Estimates for ideal, clean interfaces

- WSi2(110) (molybdenum disilicide structure) with a CuAu(101) overlayer: ML-estimated r2SCAN+rVV10 (remark: this method has passed no lab check, and failed one on pairs that react) work of separation 2.92 J/m²